All values below are estimates from a machine-learned model of what the named method would give, not calculations or measurements. Some random noise has been added.

Result for Al substituting for Si at the amorphous Hf0.6Mg0.4O1.6/Si(001) interface (remark: an idealized interface; a learned potential made the glass), ML-predicted r2SCAN level, bulk-to-interface segregation energy: -1.2 eV.
Within ML-predicted r2SCAN, the relaxed separation work for the Nb(110)/tetragonal zirconia-type HfO2(101) interface after the addition of a sheet density of 4.5e14 Cl atoms per cm² (remark: not checked against measurements) comes to 0.2 J/m2.
In the case of the Hf_i defect bound to a vacancy with three As on neighbouring lattice sites in Ge (remark: all defects neutral), the stepwise interstitial binding energy from ML-predicted HSE06 is 2.0 eV.
Using ML-predicted HSE06, we find that the binding energy (cost of moving the two defects far apart, all species neutral) for the nearest-neighbour pair of Mn substituting for Si and a single Co atom replacing Si in Si is about 1.3 eV.
The ML-predicted HSE06 number for the complex binding energy (sum of the two neutral formation energies minus that of the neutral pair) of interstitial Co adjacent to Au at an interstitial site in SiGe, ordered as zinc blende (the real alloy is random) is about 1.19 eV.
What does ML-predicted HSE06 give for the binding energy (separated minus paired, all defects neutral) of one F atom in an interstitial position paired with one Zr atom in place of a host Ge atom at nearest-neighbour distance in Ge (Fd-3m)? about 2.2 eV.
